Estimated by a model fitted to DFT

| compound | theory | remark | W_sep [J/m^2] |
|---|---|---|---|
| antifluorite Rh2P(100)/tetragonal Pd4Se(100) interface | ML-estimated r²SCAN+rVV10 | - | 3.6 |
| tetragonal YB4(001)/cubic CaTe(100) interface | ML-estimated r²SCAN+rVV10 | this method failed a lab check: work of separation | 1.3 |
| orthorhombic Pd3B(001)/tetragonal YSi2(001) interface | ML-estimated r²SCAN+rVV10 | - | 3.2 |
| P63/mmc Ti(10-11) on I4/mmm TiGa3(112) | ML-estimated r²SCAN+rVV10 | - | 3.7 |
| trigonal CaCd2P2(0001)/monoclinic Sc2Si2O7(110) interface | ML-estimated r²SCAN+rVV10 | - | 0.6 |
| Pm-3m PaIr3(100) on P63/mmc YSF(10-10) | ML-estimated r²SCAN+rVV10 | this method failed a lab check: work of separation | 1.6 |
| orthorhombic CaAg(001)/trigonal GeO2(10-10) interface | ML-estimated r²SCAN+rVV10 | this method failed a lab check: work of separation | 3.2 |
| cubic PdCu3(110)/tetragonal Th2N2Te(101) interface | ML-estimated r²SCAN+rVV10 | this method failed a lab check: work of separation | 1.7 |
| tetragonal ZnGa2Se4(100)/monoclinic PbTi3O7(100) interface | ML-estimated r²SCAN+rVV10 | - | 0.2 |
| hexagonal Nb2AlC(0001)/orthorhombic Al4CO4(110) interface | ML-estimated r²SCAN+rVV10 | this method failed a lab check: work of separation | 1.8 |
| antifluorite Be2C(111)/rhombohedral TlErS2(0001) interface | ML-estimated r²SCAN+rVV10 | - | 0.3 |
| fcc Pd(111)/Th3P4-type Th3Sb4(110) interface | ML-estimated r²SCAN+rVV10 | this method failed a lab check: work of separation | 3.2 |
| P4/mmm MnIr(110) on Fm-3m Ca(110) | ML-estimated r²SCAN+rVV10 | - | 2.6 |
| Pm-3m VRh3(110) on P2/c InTaO4(010) | ML-estimated r²SCAN+rVV10 | this method failed a lab check: work of separation | 2.5 |
| rhombohedral MoB2(10-14)/hexagonal WB2(10-12) interface | ML-estimated r²SCAN+rVV10 | - | 4.6 |
| Cmcm YGe(001) on P6/mmm ThIr5(10-10) | ML-estimated r²SCAN+rVV10 | - | 3.9 |
| cubic SrO(100)/rhombohedral CuAlO2(01-12) interface | ML-estimated r²SCAN+rVV10 | - | 0.8 |
| cubic ZrN(100)/cubic ScPd3(100) interface | ML-estimated r²SCAN+rVV10 | - | 2.9 |
| fluorite-type NiSi2(111)/orthorhombic BaSi2O5(100) interface | ML-estimated r²SCAN+rVV10 | this method failed a lab check: work of separation | 0.3 |
| tetragonal W5Si3(110)/cubic NaF(100) interface | ML-estimated r²SCAN+rVV10 | this method failed a lab check: work of separation | 0.5 |
| Fd-3m Ti2C(100) on Pm-3m Ti3AlN(110) | ML-estimated r²SCAN+rVV10 | - | 3.9 |
| X1-La2SiO5(100)/cubic LiCl(100) interface | ML-estimated r²SCAN+rVV10 | - | 0.8 |
| Fd-3m Ti2C(100) on I-42m Cu2CdSiTe4(001) | ML-estimated r²SCAN+rVV10 | this method failed a lab check: work of separation | 1.8 |
| P63/mmc Be(0001) on Fm-3m Rb2SnCl6(111) | ML-estimated r²SCAN+rVV10 | this method failed a lab check: work of separation | 0.2 |